Estimates, from a fitted model

# ML-estimated fundamental gap [eV]
Ag1.6Li0.4CoGaF7 = 4.1
Cu3La2Li2Sb2S12 = 1.4
ZnTeIn2Se3 = 1.7
HoV2TmO8 = 3.6
Co1.55Al1.45O4 = 3.2
Bi0.46Dy0.54VO4 = 2.7
B4AsF9 = 6.0
Bi3Ag3Tl2S7 = 1.0
FeInHo4O9 = 2.7
Cu2GeSe0.74S2.26 = 1.5
AgTiYS4 = 1.0
Bi4Nb3CsS12 = 1.1
HfCs2TeO6 = 3.8
AgCdSbS3 (C2/c, no. 15) = 1.9
K2Y0.03Au0.97I5O15 = 2.6
VBaNO2 = 2.0